Estimated by a model fitted to DFT

Fm-3m TaC(100) on Fm-3m ZrN(100) by ML-estimated r2SCAN+rVV10 → work of separation 3.79 J/m^2
Ti3Ge (101) deposited on InF3 (01-12) by ML-estimated r2SCAN+rVV10 (remark: this method failed a lab check: work of separation) → work of separation 3.01 J/m^2
Ni2Ge (100) deposited on Al (111) by ML-estimated r2SCAN+rVV10 → work of separation 2.9 J/m^2
AuSn (10-10) deposited on BaZnF4 (010) by ML-estimated r2SCAN+rVV10 (remark: this method failed a lab check: work of separation) → work of separation 0.4 J/m^2
rhombohedral CuAlO2 (01-12) deposited on SrSnO3 (010) by ML-estimated r2SCAN+rVV10 → work of separation 2 J/m^2
Pd2B (110) deposited on cubic PbTiO3 (110) by ML-estimated r2SCAN+rVV10 (remark: this method failed a lab check: work of separation) → work of separation 1.15 J/m^2
FeCo (110) deposited on BeS (110) by ML-estimated r2SCAN+rVV10 (remark: this method failed a lab check: work of separation) → work of separation 1.52 J/m^2
HoS (100) deposited on TbHg (100) by ML-estimated r2SCAN+rVV10 → work of separation 1.96 J/m^2
Pm-3m RuAl(100) on P6/mmm BaAg5(0001) by ML-estimated r2SCAN+rVV10 → work of separation 2.96 J/m^2
NbAu2 (10-11) deposited on Co2B (110) by ML-estimated r2SCAN+rVV10 → work of separation 4.25 J/m^2
ZrGe2 (001) deposited on Sb2Te (0001) by ML-estimated r2SCAN+rVV10 → work of separation 0.74 J/m^2
TaMoN (001) deposited on BaSe (100) by ML-estimated r2SCAN+rVV10 (remark: this method failed a lab check: work of separation) → work of separation 0.75 J/m^2
W2C (101) deposited on ThO2 (111) by ML-estimated r2SCAN+rVV10 (remark: this method failed a lab check: work of separation) → work of separation 1.98 J/m^2
P63/mmc Hf(0001) on C2/m Nb6C5(021) by ML-estimated r2SCAN+rVV10 → work of separation 4.73 J/m^2
CoSn2 (110) deposited on La2O2S (0001) by ML-estimated r2SCAN+rVV10 (remark: this method failed a lab check: work of separation) → work of separation 0.64 J/m^2
Co2AlSi2 (0001) deposited on BeTe (111)A by ML-estimated r2SCAN+rVV10 (remark: this method failed a lab check: work of separation) → work of separation 1.16 J/m^2
interface between Zr (0001) and TiAl-terminated antiperovskite-type Ti3AlN (111) by ML-estimated r2SCAN+rVV10 (remark: this method has passed no lab check, and failed one on pairs that react) → work of separation 3.86 J/m^2
CoSn2 (110) deposited on Li (110) by ML-estimated r2SCAN+rVV10 → work of separation 1.89 J/m^2
AlB2 (10-12) deposited on Y5Si3 (10-10) by ML-estimated r2SCAN+rVV10 → work of separation 2.76 J/m^2
interface between TiN (001) and scheelite-type LiYF4 (112) by ML-estimated r2SCAN+rVV10 (remark: this method failed a lab check: a work of adhesion's change between two substrates) → work of separation 1.02 J/m^2
TiAl (001) deposited on CdTe (100) by ML-estimated r2SCAN+rVV10 (remark: this method failed a lab check: work of separation) → work of separation 2.63 J/m^2
PtSe2 (0001) deposited on Ni (110) by ML-estimated r2SCAN+rVV10 → work of separation 2.02 J/m^2
Cmcm NbB(001) on P63/mmc AuSn(10-11) by ML-estimated r2SCAN+rVV10 → work of separation 2.64 J/m^2
Fm-3m Ag(100) on R-3m Bi4Se3(0001) by ML-estimated r2SCAN+rVV10 → work of separation 0.95 J/m^2
LuRh2 (100) deposited on ThTe (100) by ML-estimated r2SCAN+rVV10 → work of separation 4.58 J/m^2
Pm-3n Nb3Pt(110) on P42/mnm GeO2(100) by ML-estimated r2SCAN+rVV10 (remark: this method failed a lab check: work of separation) → work of separation 4.31 J/m^2
ZrTe3 (10-1) deposited on Ru (0001) by ML-estimated r2SCAN+rVV10 → work of separation 2.25 J/m^2
BaAg2 (011) deposited on cubic CuI (100) by ML-estimated r2SCAN+rVV10 (remark: this method failed a lab check: work of separation) → work of separation 0.9 J/m^2
Nb4O5 (201) deposited on Cs2TeBr6 (111) by ML-estimated r2SCAN+rVV10 (remark: this method failed a lab check: work of separation) → work of separation 0.87 J/m^2
Fd-3m Ge(100) on C2/m PaOBr3(10-1) by ML-estimated r2SCAN+rVV10 → work of separation 0.29 J/m^2
Fm-3m HgF2(110) on Pmc21 ScAlN2(010) [wurtzite (10-10)] by ML-estimated r2SCAN+rVV10 → work of separation 2.87 J/m^2
ZrN (100) deposited on Zr9S2 (001) by ML-estimated r2SCAN+rVV10 → work of separation 2.65 J/m^2